Crystal; Method; Result
Th3N4(0001) (R-3m)/BaSnO3(110) (Pm-3m) heterojunction; ML-r²SCAN+rVV10 with HSE06 band edges; valence band discontinuity ΔE_v (positive if higher in Th3N4) 2.67 eV
RuSi(100) (P213)/SiC(110) (F-43m) heterojunction; ML-r²SCAN+rVV10 with HSE06 band edges; valence band discontinuity ΔE_v (positive if higher in RuSi) 1.26 eV
Ba3P4(110) (Fdd2)/Ge(100) (Fd-3m) heterojunction; ML-r²SCAN+rVV10 with HSE06 band edges; valence band discontinuity ΔE_v (positive if higher in Ba3P4) -0.65 eV
BN(0001) (P63/mmc)/MnF2(100) (P42/mnm) heterojunction; ML-r²SCAN+rVV10 with HSE06 band edges; valence band discontinuity ΔE_v (positive if higher in BN) 0.69 eV
Si3Ge(110) (P-4m2) [diamond structure (100)]/Cu3NbSe4(100) (P-43m) heterojunction; ML-r²SCAN+rVV10 with HSE06 band edges; valence band discontinuity ΔE_v (positive if higher in Si3Ge) 1.02 eV
FeSe2(010) (Pnnm)/SiGe(110) (F-43m) heterojunction; ML-r²SCAN+rVV10 with HSE06 band edges; valence band discontinuity ΔE_v (positive if higher in FeSe2) -0.45 eV
P4/ncc Sr3SiO5(110) on Pnma Cd2GeAs4(100); ML-r²SCAN+rVV10 with HSE06 band edges; valence band discontinuity ΔE_v (positive if higher in Sr3SiO5) -1.67 eV
Cmc21 Bi2SiO5(110) on P-4m2 CdZnTe2(100) [zincblende (110)]; ML-r²SCAN+rVV10 with HSE06 band edges; valence band discontinuity ΔE_v (positive if higher in Bi2SiO5) -2.15 eV
Cmcm AgCuS(110) on F-43m CdTe(111)B, fit 2; ML-r²SCAN+rVV10 with HSE06 band edges; valence band discontinuity ΔE_v (positive if higher in AgCuS) 0.45 eV
ZnGeO3(0001) (R-3)/C(100) (Fd-3m) heterojunction; ML-r²SCAN+rVV10 with HSE06 band edges; valence band discontinuity ΔE_v (positive if higher in ZnGeO3) -0.83 eV
R-3m KLaO2(10-11) on P4/nmm BiOI(001); ML-r²SCAN+rVV10 with HSE06 band edges; valence band discontinuity ΔE_v (positive if higher in KLaO2) 1.48 eV
I41/a ZrGeO4(001) on I4/mmm Ba2ZrO4(001); ML-r²SCAN+rVV10 with HSE06 band edges; valence band discontinuity ΔE_v (positive if higher in ZrGeO4) -1.19 eV